Estimated by a model fitted to DFT

estimated r²SCAN+rVV10 gives the monoclinic Ta2Te3(20-1)/orthorhombic Y3Ge4(001) interface an ideal work of separation of 0.9 J/m2.
estimated r²SCAN+rVV10 gives P6/mmm TaB2(10-12) on F-43m NiMnSb(110) an ideal work of separation of 3 J/m2.
estimated r²SCAN+rVV10 predicts that the zircon-type tantalum borate (110)/high-temperature barium metasilicate (001) interface has an ideal work of separation of 0.9 J/m2.
estimated r²SCAN+rVV10 gives the NaCl-type thorium monophosphide (100)/B2 HoHg(100) interface an ideal work of separation of 2 J/m2.